ML-r²SCAN+rVV10 gives a CuPd(110) coating on Mo₂N(001) (remark: this method failed a lab check) a work of separation of 3.33 J m-2.

ML-r²SCAN+rVV10 predicts that a Sb(0001) coating on Al-ended Ta₂AlC(0001) (remark: this method failed a lab check) has a work of separation of 1.04 J m-2.

ML-r²SCAN+rVV10 gives a Bi(0001) coating on MgTiO₃(101̄4) (remark: this method failed a lab check) a work of separation of 0.34 J m-2.

ML-r²SCAN+rVV10 predicts that a Re(0001) coating on Re-ended ReB₂(0001) (remark: this method failed a lab check) has a work of separation of 5.80 J m-2.

ML-r²SCAN+rVV10 predicts that a TiN(001) coating on MgB-ended MgB₂(101̄4) (remark: this method failed a lab check) has a work of separation of 1.53 J m-2.

ML-r²SCAN+rVV10 predicts that an Ag(111) coating on MoSi₂(101) (remark: this method failed a lab check) has a work of separation of 2.39 J m-2.

ML-r²SCAN+rVV10 predicts that Pt3Sn(111) on BaO-ended BaSnO3(001) (cubic perovskite structure) (remark: this method failed a lab check) has a work of separation of 0.87 J m-2.

ML-r²SCAN+rVV10 predicts that NiAl(110) on AlN(11−20) (wurtzite structure) (remark: this method failed a lab check) has a work of separation of 1.92 J m-2.